Machine-learning estimates for real and hypothetical materials (not simulated directly).

[ML-r2SCAN meta-GGA] intermetallic Hf₆PdIn₂(30-32) slab (P-62m): surface energy = 1.80 J m⁻²
[ML-HSE06 hybrid DFT] BaRuO3 (Cm), (001) surface, from the bulk band edges: IP = 4.62 eV
[ML-r2SCAN meta-GGA] GeTaO₄ (Cc): bulk modulus K = 145 GPa
[ML-r2SCAN+U] NaCrAg₂Cl₁₁ (sodium chromium silver chloride) (P-1): electron effective mass = 4.6 m_0
[ML-r2SCAN+rVV10] IrAs₃ (110)/PtGe₂ (101) stack (remark: this method failed a lab check): W_sep = 2.02 J m⁻²
[ML-r2SCAN meta-GGA] film of largely disordered ScPb on a-Al₂O₃, interfacial oxygen 2 nm⁻² (remark: a learned potential made the glass; this method failed a lab check): Φm,eff = 3.52 eV
[ML-r2SCAN meta-GGA] intermetallic Mn₂Ag (Immm): predicted Eg = 0.00 eV
[ML-r2SCAN meta-GGA] PdAuGe₂ (palladium gold germanide) (P-62m), (10-10) facet: E_vac − EF = 4.58 eV
[ML-r2SCAN meta-GGA] film of Au₃Ir on a-SiO₂ (remark: a learned potential made the glass): unrelaxed W_sep = 0.10 J m⁻²
[ML-r2SCAN meta-GGA] V₃Mg₅O₁₂F (P-1): high-frequency relative permittivity = 3.24
[ML-r2SCAN meta-GGA] amorphous MgNb (atomic ratio Mg:Nb = 84:16) (remark: a learned potential made the glass): mass density ρm = 2.73 g/cm³
[ML-r2SCAN+rVV10] VP2BrO2F16 (P-4): predicted Eg = 2.21 eV
[ML-r2SCAN+rVV10] amorphous Hf47Co27Sc17Zr9 oxide (remark: a learned potential made the glass): mass density ρm = 7.44 g/cm³
[ML-r2SCAN+rVV10] Ge (100)/CaPdF₆ (01-12) stack (remark: this method failed a lab check): W_sep = 2.30 J m⁻²
[ML-r2SCAN meta-GGA] Li₂Ce₂Ge₃ (lithium cerium germanide) (Cmcm), (010) facet: surface energy = 0.96 J m⁻²
[ML-r2SCAN meta-GGA] intermetallic Y₃Zn₆Cu₂ (Im-3m): intrinsic resistivity at 300 K = 65 μΩ cm